{"formula": "monoclinic Sr2Ag6HfGa", "sg": "C2/m, monoclinic", "xc": "ML-r²SCAN", "bulk resistivity × electron mean free path [×10⁻¹⁶ Ω m²]": 25.8}
{"formula": "cubic YbNpZn4AgGe3", "sg": "F-43m, cubic", "xc": "ML-r²SCAN", "bulk resistivity × electron mean free path [×10⁻¹⁶ Ω m²]": 42.4}